| Compound | Symmetry | Theory | Optical birefringence (λ → ∞) |
|---|---|---|---|
| Ta2FePtSn2 | I-42d | ML-r2SCAN shifted to the HSE06 gap | 0.0180 |
| RbTiP$_2$Te$_8$ | Cc | ML-r2SCAN+rVV10 shifted to the HSE06 gap | 0.40 |
| C$_6$H$_8$RuTe$_4$ | C2/c | ML-r2SCAN+rVV10 shifted to the HSE06 gap | 0.62 |
| Sr2BiMoO6 | C2/m | ML-r2SCAN shifted to the HSE06 gap | 0.113 |
| CuHf$_2$TeO$_8$ | Cmmm | ML-r2SCAN shifted to the HSE06 gap | 0.165 |
| Li2CoGeO4 | Pc | ML-r2SCAN+U shifted to the HSE06 gap | 0.0102 |
| Ca$_2$CdP$_2$ | Cmc2$_1$ | ML-r2SCAN+rVV10 shifted to the HSE06 gap | 0.049 |
| BaCa2(PO4)2 | R-3m | ML-r2SCAN shifted to the HSE06 gap | 0.0081 |
| Ac2MgH8 | Immm | ML-r2SCAN shifted to the HSE06 gap | 0.059 |
| LaKPF | Pbam | ML-r2SCAN shifted to the HSE06 gap | 0.39 |
| Cs$_3$PaSn$_4$Se$_6$S$_6$ | Cmmm | ML-r2SCAN+rVV10 shifted to the HSE06 gap | 0.156 |
| Na2LiAlP2 | Ibam | ML-r2SCAN shifted to the HSE06 gap | 0.118 |
| Li2CaMg2Si2 | R-3m | ML-r2SCAN shifted to the HSE06 gap | 0.133 |
| KCrP$_2$Se$_5$Te$_2$ | C2 | ML-r2SCAN+rVV10 shifted to the HSE06 gap | 0.32 |
| FeCoO3 | Pnma | ML-r2SCAN+U shifted to the HSE06 gap | 0.096 |
| MgSnN2 | I-42d | ML-r2SCAN shifted to the HSE06 gap | 0.0208 |